Properties predicted by machine learning for possibly hypothetical materials (not simulated directly):

crystal	space group	theory	E_vac − E_VBM [eV]
Pa₃Rh₃Sb₄(0001) surface	R3m, rhombohedral	ML-r2SCAN+rVV10	4.3